In0.3125Ga0.6875As0.375Sb0.625/Cd0.9375Mg0.0625S0.9375Se0.0625 on InP(001) was studied in ML-HSE06 with spin–orbit coupling (remark: this method failed a lab check), where its CBO (Cd0.9375Mg0.0625S0.9375Se0.0625 − In0.3125Ga0.6875As0.375Sb0.625) equals -0.27 eV. Within ML-HSE06 with spin–orbit coupling, Si0.4375Ge0.5Sn0.0625/Si0.75Ge0.25 on Ge(001) (remark: this method failed a lab check) is found to have a CBO (Si0.75Ge0.25 − Si0.4375Ge0.5Sn0.0625) of -0.39 eV. Within ML-HSE06 with spin–orbit coupling, In0.375Ga0.625As0.75P0.25/InAs on In0.875Al0.125As(001) (remark: this method failed a lab check) is found to have a CBO (InAs − In0.375Ga0.625As0.75P0.25) of -0.22 eV. Within ML-HSE06 with spin–orbit coupling, the Hg0.5Zn0.5S0.0625Se0.9375–InP heterointerface on InP(001) (remark: this method failed a lab check) is found to have a CBO (InP − Hg0.5Zn0.5S0.0625Se0.9375) of 0.57 eV. Within ML-HSE06 with spin–orbit coupling, the ZnO–Al0.9375Ga0.0625N heterointerface on Al0.5Ga0.5N(10−10) (remark: this method failed a lab check) is found to have a CBO (Al0.9375Ga0.0625N − ZnO) of 1.49 eV. Within ML-HSE06 with spin–orbit coupling, the AlAs0.25Sb0.75–Zn0.5625Cd0.4375Se0.625Te0.375 heterointerface on InAs0.75P0.25(001) (remark: this method failed a lab check) is found to have a CBO (Zn0.5625Cd0.4375Se0.625Te0.375 − AlAs0.25Sb0.75) of -0.68 eV. the Si0.40625Ge0.5Sn0.09375–Si0.28125Ge0.71875 heterointerface on Si0.75Ge0.25(001) was studied in ML-HSE06 with spin–orbit coupling (remark: this method failed a lab check), where its CBO (Si0.28125Ge0.71875 − Si0.40625Ge0.5Sn0.09375) equals 0.10 eV. the InAs0.375P0.625–GaP0.25Sb0.75 heterointerface on InP(001) was studied in ML-HSE06 with spin–orbit coupling (remark: this method failed a lab check), where its CBO (GaP0.25Sb0.75 − InAs0.375P0.625) equals 0.60 eV.